the 1L-ZrS2/Td-WTe2 interface was studied in ML-r²SCAN+rVV10 with HSE06 band edges (remark: this method failed a lab check), where its electron barrier height equals 0.26 eV.
Within ML-r²SCAN+rVV10 with HSE06 band edges, the 1L-MoS2/Pt(100) interface (remark: this method failed a lab check) is found to have an electron barrier height of 0.91 eV.
the 1L-MoS2/TiN(100) interface was studied in ML-r²SCAN+rVV10 with HSE06 band edges (remark: this method failed a lab check), where its electron barrier height equals 0.13 eV.
the 1L-Sb2Te3/Sb(0001) interface was studied in ML-r²SCAN+rVV10 with HSE06 band edges (remark: this method failed a lab check), where its electron barrier height equals -0.22 eV.
Within ML-r²SCAN+rVV10 with HSE06 band edges, monolayer BiOBr on Nb(110) (remark: this method failed a lab check) is found to have an electron barrier height of -0.67 eV.
Within ML-r²SCAN+rVV10 with HSE06 band edges, the 1L-SnO/MoSi2(110) interface (remark: this method failed a lab check) is found to have an electron barrier height of 1.62 eV.
the 1L-WSSe (Se side down)/Zr(0001) interface was studied in ML-r²SCAN+rVV10 with HSE06 band edges (remark: this method failed a lab check), where its electron barrier height equals 0.73 eV.
monolayer HfS2 on Re(10-10) was studied in ML-r²SCAN+rVV10 with HSE06 band edges (remark: this method failed a lab check), where its electron barrier height equals 0.55 eV.
the 1L-SnS2/Tl(0001) interface was studied in ML-r²SCAN+rVV10 with HSE06 band edges (remark: this method failed a lab check), where its electron barrier height equals 0.15 eV.
the 1L-ZrS3/Pd(111) interface was studied in ML-r²SCAN+rVV10 with HSE06 band edges (remark: this method failed a lab check), where its electron barrier height equals 0.43 eV.
Within ML-r²SCAN+rVV10 with HSE06 band edges, the 1L-SnSe2/PtTe interface (remark: this method failed a lab check) is found to have an electron barrier height of 0.17 eV.
monolayer PdS2 on Cu(111) was studied in ML-r²SCAN+rVV10 with HSE06 band edges (remark: this method failed a lab check), where its electron barrier height equals 0.58 eV.
the 1L-PbI2/Ag(110) interface was studied in ML-r²SCAN+rVV10 with HSE06 band edges (remark: this method failed a lab check), where its electron barrier height equals -0.26 eV.
Within ML-r²SCAN+rVV10 with HSE06 band edges, the 1L-MoSi2N4/TiSe2 interface (remark: this method failed a lab check) is found to have an electron barrier height of 1.79 eV.
Within ML-r²SCAN+rVV10 with HSE06 band edges, the 1L-BiOCl/Tl(10-10) interface (remark: this method failed a lab check) is found to have an electron barrier height of -0.38 eV.
Within ML-r²SCAN+rVV10 with HSE06 band edges, the 1L-GaSe/AuAl2(111) interface (remark: this method failed a lab check) is found to have an electron barrier height of 0.74 eV.